Estimates, from a fitted model

# ML-estimated lattice constant c [nm]; ML-estimated thermal conductivity λ [W/(m K)]; ML-estimated shear modulus [GPa]; ML-estimated polycrystalline bulk modulus [GPa]
Y0.72Lu0.28MnO3 (space group P63cm), 1.20 3.67 73 164
EuSi2Pt2 (space group #139), 1.02 16.5 50.0 137
In0.96Pb0.04 (space group #139), 0.70 37.7 7.6 40.2
Cs2K0.75Li0.25ScCl6 (space group R-3m), 1.85 0.79 11.0 19.8
RuHf6As2 (space group #189), 0.345 10.5 76 147
SmBi2.08Ni0.702Pt0.078 (space group #129), 0.98 10.3 29.2 77
Hf5Ga2.85Sn0.15 (space group #193), 0.57 5.6 69 123
TbB2C (space group #166), 0.93 32.4 116 161
FeRb6Se4 (space group #186), 0.82 0.85 7.6 19.3
RuFeNbO6 (space group #136), 0.86 5.1 81 211
Ba5P3H (space group #193), 1.10 1.01 18.2 32.8
Lu0.05Sc0.95FeO3 (space group #167), 1.42 7.3 86 190
YInB2O6 (space group #148), 1.61 8.8 68 153
Pd2LaCCl2 (space group #139), 0.79 4.41 21.6 64
YLiCl4 (space group #88), 1.14 1.59 13.1 35.3
Mo3TlBr3Cl4 (space group #159), 1.18 0.71 7.5 16.0
CaK2P4O12 (space group #125), 0.98 1.46 23.4 38.0
BaSiP2 (space group #122), 0.88 4.40 28.9 58
SnSrRb2S4 (space group #121), 0.90 0.99 12.2 22.7
ZnCaSbF (space group #129), 0.91 1.89 18.9 55
Ga3Sc12SmK3S12Br (space group #182), 1.42 7.9 40.8 69
samarium ditelluride (space group #191), 0.85 16.4 28.4 61
Co3Sn0.84In1.16S2 (space group #166), 1.38 2.63 60 109
Ca6Nd2Ti4O17 (space group P63/mmc), 1.29 1.78 73 133
MnSi2O6 (space group #136), 0.56 13.5 144 219
H8C4Se2Cl2O (space group #96), 0.91 1.27 4.86 10.3
Cu2.91Ag0.1Sb0.89Si0.12Se3.98 (space group I-42m), 1.18 1.78 22.2 63
Fe5Si0.9Ge0.1B2 (space group #140), 1.03 12.7 106 196
Ge2S2Rh3 (space group #166), 1.26 6.4 67 132
ZnHo2PbO5 (space group #127), 0.69 1.63 60 128
Tb0.9Y0.1RuPO (space group #129), 0.90 8.5 75 147
Sn2Nd6O (space group #164), 0.83 6.4 31.8 63